Values estimated by a neural network for possibly hypothetical materials.

1. cubic Rh2P(110)/hexagonal Li3P(10-10) junction, fit 3: ML-r2SCAN+rVV10 (remark: this method failed a lab check) work of separation (WoS) 1.41 J/m^2
2. Cmcm AgCuS(100) on F-43m AlP(110): ML-r2SCAN+rVV10 (remark: this method failed a lab check) work of separation (WoS) 1.06 J/m^2
3. cubic ZrN(100)/cubic RbCaF3(100) junction: ML-r2SCAN+rVV10 (remark: this method failed a lab check) work of separation (WoS) 0.89 J/m^2
4. Pbam PbZrO3(100) on P31c Ge3N4(10-10): ML-r2SCAN+rVV10 (remark: this method failed a lab check) work of separation (WoS) 1.53 J/m^2
5. cubic AuZn(110)/orthorhombic Si2N2O(100) junction, fit 2: ML-r2SCAN+rVV10 (remark: this method failed a lab check) work of separation (WoS) 2.35 J/m^2
6. cubic SrF2(110)/cubic Al(110) junction: ML-r2SCAN+rVV10 (remark: this method failed a lab check) work of separation (WoS) 0.85 J/m^2
7. cubic ScSe(100)/cubic Cu2O(110) junction: ML-r2SCAN+rVV10 (remark: this method failed a lab check) work of separation (WoS) 2.08 J/m^2
8. tetragonal NbIr(100)/hexagonal GaS(0001) junction: ML-r2SCAN+rVV10 (remark: this method failed a lab check) work of separation (WoS) 1.54 J/m^2
9. P42/mnm CrO2(100) on Fm-3m Cs2SnCl6(110): ML-r2SCAN+rVV10 (remark: this method failed a lab check) work of separation (WoS) 0.26 J/m^2
10. orthorhombic BaCO3(100)/hexagonal MoSe2(0001) junction: ML-r2SCAN+rVV10 (remark: this method failed a lab check) work of separation (WoS) 0.29 J/m^2
11. orthorhombic Bi2MoO6(120)/tetragonal Sr3SiO5(110) junction: ML-r2SCAN+rVV10 (remark: this method failed a lab check) work of separation (WoS) 1.29 J/m^2
12. cubic NdN(100)/cubic GeTe(110) junction: ML-r2SCAN+rVV10 (remark: this method failed a lab check) work of separation (WoS) 0.86 J/m^2
13. cubic GaAs(110)/hexagonal YCuO2(11-20) junction: ML-r2SCAN+rVV10 (remark: this method failed a lab check) work of separation (WoS) 0.85 J/m^2
14. cubic AlP(110)/rhombohedral YOF(0001) junction: ML-r2SCAN+rVV10 (remark: this method failed a lab check) work of separation (WoS) 0.84 J/m^2
15. tetragonal MgF2(101)/rhombohedral RbPrSe2(0001) junction: ML-r2SCAN+rVV10 (remark: this method failed a lab check) work of separation (WoS) 0.13 J/m^2
16. Fd-3m LiZn(100) on R-3m CuGaO2(01-12): ML-r2SCAN+rVV10 (remark: this method failed a lab check) work of separation (WoS) 1.20 J/m^2